Estimates, from a fitted model

# ML-estimated electrical resistivity ρ [μΩ·cm]; ML-estimated enthalpy of formation ΔH_f [eV/atom]; ML-estimated volume modulus [GPa]
Te2Pt3: 33.4, -0.28, 121
B2Ge0.95Ni5Ru0.05: 58, -0.33, 216
BaZn6: 39.6, -0.22, 57
Si2CeFe2: 133, -0.60, 115
MgGdSn: 98, -0.65, 56
Ce3Cu4In4: 74, -0.41, 70
LaPdSi (space group P63/mmc): 193, -0.96, 105
Zr2SbO2: 165, -2.55, 111
VZrTaNbC4: 100, -0.76, 271
CeV3Au: 121, -0.20, 105
Pt2P: 29.2, -0.44, 211
HoPt2B2C: 92, -0.63, 221
Co1.25Ge0.95Si0.05: 111, -0.22, 165
NdSi4Co: 53, -0.57, 119
Ti2InO: 84, -1.51, 144
Ti1.008Zr0.1Fe1.222Sb: 143, -0.46, 125